1. TiOSe (space group P213), Nb on Ti's site: ML-HSE06 (remark: further charges may be stable) transition level above valence band (0/-1) 1.77 eV